Machine-learning estimates, not calculations

{"formula": "Fm-3m Rh(110) on Cmc21 Sr2Nb2O7(010)", "xc": "ML-r²SCAN+rVV10", "remark": "this method failed a lab check: work of separation", "work of separation (WoS) [J m-2]": 1}
{"formula": "trigonal Sc2C(0001)/tetragonal BaWO4(101)", "xc": "ML-r²SCAN+rVV10", "remark": "this method failed a lab check: work of separation", "work of separation (WoS) [J m-2]": 1.17}
{"formula": "Li(110)/corundum-type Al2O3(0001)", "xc": "ML-r²SCAN+rVV10", "remark": "this method failed a lab check: a work of adhesion's change between two substrates", "interfacial cleavage energy [J m-2]": 1.96}
{"formula": "TiSi2(010) [Cmcm]/monoclinic Ta2O5(111)", "xc": "ML-r²SCAN+rVV10", "remark": "this method failed a lab check: work of separation", "work of separation (WoS) [J m-2]": 1.86}
{"formula": "bcc V(111)/fluorite-type NiSi2(111)", "xc": "ML-r²SCAN+rVV10", "work of separation (WoS) [J m-2]": 4.35}
{"formula": "monoclinic TaSb2(10-1)/cubic Cu3Au(100)", "xc": "ML-r²SCAN+rVV10", "work of separation (WoS) [J m-2]": 2.06}
{"formula": "I4/mcm Mo5Si3(101) on Pnna BiTaO4(010)", "xc": "ML-r²SCAN+rVV10", "remark": "this method failed a lab check: work of separation", "work of separation (WoS) [J m-2]": 1.78}
{"formula": "Cmcm ZrSi2(021) on Cmc21 Gd3GaO6(110)", "xc": "ML-r²SCAN+rVV10", "remark": "this method failed a lab check: work of separation", "work of separation (WoS) [J m-2]": 0.97}
{"formula": "trigonal NiTe2(0001)/bcc Cr(110)", "xc": "ML-r²SCAN+rVV10", "work of separation (WoS) [J m-2]": 2.23}
{"formula": "I4/mmm MoSi2(001) on C2/m Ta2Te3(20-1)", "xc": "ML-r²SCAN+rVV10", "work of separation (WoS) [J m-2]": 0.76}
{"formula": "D8m V5Si3(110)/α-Ta(110)", "xc": "ML-r²SCAN+rVV10", "work of separation (WoS) [J m-2]": 4.85}
{"formula": "TaN(10-10) [P-6m2]/tetragonal Ag4SiO4(101)", "xc": "ML-r²SCAN+rVV10", "remark": "this method failed a lab check: work of separation", "work of separation (WoS) [J m-2]": 1.33}
{"formula": "Fm-3m Pt(111) on Cmcm HfSi2(021)", "xc": "ML-r²SCAN+rVV10", "work of separation (WoS) [J m-2]": 4.45}
{"formula": "Pbam Y4C5(110) on I4/mcm TlInTe2(110)", "xc": "ML-r²SCAN+rVV10", "remark": "this method failed a lab check: work of separation", "work of separation (WoS) [J m-2]": 1.48}
{"formula": "P63/mmc Ti3AlC2(0001) on R-3m GaGeTe(0001)", "xc": "ML-r²SCAN+rVV10", "remark": "this method failed a lab check: work of separation", "work of separation (WoS) [J m-2]": 1.62}
{"formula": "Sc(0001)/MoO2(100)", "xc": "ML-r²SCAN+rVV10", "remark": "this method has passed no lab check, and failed one on pairs that react", "interfacial cleavage energy [J m-2]": 3.81}
{"formula": "P4/mmm MnGa(001) on P63mc CdBr2(0001) [4H polytype]", "xc": "ML-r²SCAN+rVV10", "remark": "this method failed a lab check: work of separation", "work of separation (WoS) [J m-2]": 0.53}
{"formula": "orthorhombic V2C(110)/hexagonal MoSe2(0001)", "xc": "ML-r²SCAN+rVV10", "remark": "this method failed a lab check: work of separation", "work of separation (WoS) [J m-2]": 1.84}
{"formula": "P42/n Zr3Si(100) on Fd-3m Ge(100)", "xc": "ML-r²SCAN+rVV10", "remark": "this method failed a lab check: work of separation", "work of separation (WoS) [J m-2]": 3.15}
{"formula": "Al3Sc(111)/HfSi2(101)", "xc": "ML-r²SCAN+rVV10", "remark": "this method has passed no lab check, and failed one on pairs that react", "interfacial cleavage energy [J m-2]": 2.29}
{"formula": "P6/mmm TaB2(10-11) on Pm-3m YAg(110)", "xc": "ML-r²SCAN+rVV10", "work of separation (WoS) [J m-2]": 2.74}
{"formula": "rhombohedral RbLuO2(0001)/4H-CdBr2(0001) [4H polytype]", "xc": "ML-r²SCAN+rVV10", "work of separation (WoS) [J m-2]": 0.26}
{"formula": "tetragonal NbAs(001)/orthorhombic BaPbO3(121)", "xc": "ML-r²SCAN+rVV10", "remark": "this method failed a lab check: work of separation", "work of separation (WoS) [J m-2]": 4.71}
{"formula": "hexagonal Cd(10-11)/tetragonal FePd(101)", "xc": "ML-r²SCAN+rVV10", "work of separation (WoS) [J m-2]": 2.46}
{"formula": "Fm-3m CoSi2(110) on P-3m1 La2O3(0001)", "xc": "ML-r²SCAN+rVV10", "remark": "this method failed a lab check: work of separation", "work of separation (WoS) [J m-2]": 1.23}
{"formula": "AlB2-type YSi2(10-11)/cementite-type Cr3C(011)", "xc": "ML-r²SCAN+rVV10", "work of separation (WoS) [J m-2]": 3.46}
{"formula": "trigonal Ta2C(0001)/orthorhombic CaAg(001)", "xc": "ML-r²SCAN+rVV10", "work of separation (WoS) [J m-2]": 2.37}
{"formula": "cubic Ta3Al2C(100)/tetragonal Nb5Si3(100)", "xc": "ML-r²SCAN+rVV10", "work of separation (WoS) [J m-2]": 4.26}
{"formula": "rhombohedral CaUO4(01-12)/monoclinic ZrO2(111)", "xc": "ML-r²SCAN+rVV10", "work of separation (WoS) [J m-2]": 1.94}
{"formula": "cubic TiIr3(110)/tetragonal Zr3Ge(100)", "xc": "ML-r²SCAN+rVV10", "work of separation (WoS) [J m-2]": 5.54}
{"formula": "orthorhombic NiSi(001)/rhombohedral KErS2(10-14)", "xc": "ML-r²SCAN+rVV10", "remark": "this method failed a lab check: work of separation", "work of separation (WoS) [J m-2]": 1}
{"formula": "cubic GeTe(111)/trigonal CaZn2As2(0001)", "xc": "ML-r²SCAN+rVV10", "work of separation (WoS) [J m-2]": 0.61}